Calculated results with some random noise added

Within approximate HSE, Li diffusing interstitially in zinc-blende BN (charge state +1) is found to have a migration energy (Em) for three-dimensional transport of 1.55 eV.

Within approximate r²SCAN, Si migration by the interstitial mechanism in LaAlO3 (R-3c) (rhombohedral, charge +4) (remark: r2SCAN's barrier changed by +0.31 eV from the smaller supercell to the larger, so it may not be converged in the cell's size) is found to have a migration energy (Em) for three-dimensional transport of 0.98 eV.

Zr diffusing interstitially in wurtzite BeO (charge state +2) was studied in approximate r²SCAN (remark: If the spin changes on the way, to 2 unpaired electrons, the barrier in r2SCAN could be as low as 1.98 eV), where its Em in the (0 0 1) plane equals 1.77 eV.

Within approximate r²SCAN, Sn diffusing interstitially in rhombohedral YOF (charge state +4) (remark: The r2SCAN search in the smaller supercell gave a path whose top lies 0.7 eV above this path's highest saddle in that same cell; In r2SCAN a form with the displaced host atom further from the guest, or the host further rearranged, lies up to 0.1 eV below the lowest compact form; In r2SCAN the search met a form with two or more host atoms on other elements' sites, 3.7 eV under the path's top; The r2SCAN search in 96 sites also met a path whose top is at only about 2.3 eV; The lowest form's or the saddle's largest moves, in the smaller cell and then in HSE06, add up to over 0.8 Å, so HSE06's value is less sure) is found to have an Em in the (0 0 1) plane of 2.66 eV.

Within approximate r²SCAN, Al diffusing interstitially in rhombohedral LiTaO3 (charge state +3) is found to have an Em in the (0 0 1) plane of 2.41 eV.